Surrogate-model predictions

ferroelectric orthorhombic hafnium dioxide, nitrogen–lutetium complex (N_O–Lu_Hf) by ML-estimated HSE06 (remark: shallow levels aren't counted) -> (2+/+) level relative to the valence band maximum 1.79 eV
α-Al2O3 (R-3c), I on O's site next to Sn on Al's site by ML-predicted HSE06 -> pair binding energy (Fermi level in the middle of the gap, > 0 is attractive) -0.27 eV
4H-carborundum, titanium–cobalt complex (Ti_Si–Co_C) by ML-predicted HSE06 (remark: shallow levels aren't counted) -> (3+/2+) level's depth below the conduction band minimum 2.82 eV